Approximate values from a learned model for known or invented materials:

1. Co₃CrAlClO₈ (P2₁/m, No. 11): ML-r²SCAN+U (remark: without LO-TO splitting) top zone-centre optical mode 812 cm⁻¹
2. FeLuO₃ (R3̄c, No. 167): ML-r²SCANh (remark: without LO-TO splitting) top zone-centre optical mode 686 cm⁻¹
3. NaMg2ScCdMoO8 (C2/m): ML-r2SCAN (remark: without LO-TO splitting) top zone-centre optical mode 777 cm⁻¹
4. GaCd₂AlMn₃Ge₃ (Pm, No. 6): ML-r2SCAN (remark: without LO-TO splitting) top zone-centre optical mode 292 cm⁻¹
5. CaAlZrN3 (P21): ML-r2SCAN (remark: without LO-TO splitting) top zone-centre optical mode 795 cm⁻¹
6. La2NiRh2O7 (I41/amd): ML-r2SCAN (remark: without LO-TO splitting) top zone-centre optical mode 641 cm⁻¹
7. Pb₂OF₂ (C2/m, No. 12): ML-r²SCAN+rVV10 (remark: without LO-TO splitting) top zone-centre optical mode 510 cm⁻¹
8. CdZr₄As₆O₂₄ (R3̄, No. 148): ML-r2SCAN (remark: without LO-TO splitting) top zone-centre optical mode 1023 cm⁻¹
9. VCaS₃ (Cc, No. 9): ML-r2SCAN (remark: without LO-TO splitting) top zone-centre optical mode 469 cm⁻¹
10. NiUScK₃Cl₁₂ (Cm, No. 8): ML-r²SCAN+U+rVV10 (remark: without LO-TO splitting) top zone-centre optical mode 339 cm⁻¹
11. Sc2S3 (Pnma): ML-r2SCAN (remark: without LO-TO splitting) top zone-centre optical mode 378 cm⁻¹
12. Sn₂BaSb₂ (R3̄m, No. 166): ML-r2SCAN (remark: without LO-TO splitting) top zone-centre optical mode 145 cm⁻¹
13. Sn₂InAgS₆ (Cc, No. 9): ML-HSEsol (remark: without LO-TO splitting) top zone-centre optical mode 379 cm⁻¹
14. Hf₂CaMgO₆ (Imm2, No. 44): ML-r2SCAN (remark: without LO-TO splitting) top zone-centre optical mode 767 cm⁻¹
15. Ir₃Co₂Ti₃O₁₄ (P1̄, No. 2): ML-r²SCANh (remark: without LO-TO splitting) top zone-centre optical mode 764 cm⁻¹
16. C11H19NO6 (P-1): ML-r2SCAN (remark: without LO-TO splitting) top zone-centre optical mode 3319 cm⁻¹